Estimates, from a fitted model

ML-estimated electrical resistivity ρ [NdRh₃C] = 62 microhm-centimetres